Estimates, from a fitted model

Columns: ML-estimated E_g [eV]; ML-estimated Debye temperature [K]; ML-estimated fusion temperature [K]; ML-estimated hardness [gigapascals]
Rb3Y3Sn2Te6S4 = 1.3 172 1200 1.8
RbAg2PS4 = 3.0 214 970 1.6
B<sub>0.3</sub>Si<sub>0.7</sub> = 1.0 742 1300 14
cerium cesium telluride (CeCsTe<sub>4</sub>) = 1.0 151 1300 1.4
gallium iron oxide (Ga<sub>1.33</sub>Fe<sub>0.67</sub>O<sub>3</sub>) = 2.6 588 1700 11
PrHSe = 1.9 319 1800 4.1
Sr<sub>3</sub>F<sub>3</sub>BiO<sub>3</sub> = 3.6 311 1600 3.7
SeO (selenium monoxide) = 3.1 189 500 1.6
LaLi<sub>2.97</sub>As<sub>2</sub>Co<sub>0.03</sub> = 0.9 362 1500 3.6
AgS<sub>0.15</sub>O<sub>0.85</sub> = 1.9 185 930 1.3
Ag16Ge2K2MnS14 = 1.5 170 1000 1.1
La1.46Tm0.54O3 = 5.1 359 2500 6.6
AlTlZn<sub>4</sub>In<sub>4</sub>S<sub>12</sub> = 2.9 258 1300 2.4
SrMg2Bi2 (P-3m1) = 0.43 224 1200 2.0
potassium thallium iodide (KTlI<sub>4</sub>) = 1.9 94.2 560 0.40
PrAsO3 = 3.6 363 1500 5.2
Cd0.73Sn0.27S = 1.9 243 1200 1.7
GeNF = 4.2 445 1200 10
K2Mn2Zn4Ge4O15 (Imm2) = 3.6 341 1400 4.3
GaSe0.38Te0.62 = 1.6 191 1100 1.0
Ir2O2.3S0.7 = 1.5 318 1600 12
zinc lead oxide (Zn<sub>0.94</sub>Pb<sub>0.06</sub>O) = 3.1 390 1800 4.6
K3Nb2NS11 = 2.0 221 820 1.3
AlPTe4 = 1.1 154 840 1.8